Compound, Symmetry, System, Method, E_sol relative to the pure solute element [eV]
Sn (tin), I41/amd, dilute Mn impurity, ML-DFT-r2SCAN, 0.5
V (vanadium), Im-3m, dilute Co impurity, ML-DFT-r2SCAN, -0.4
Nb (niobium metal), -, dilute Si impurity, ML-DFT-r2SCAN, -1.1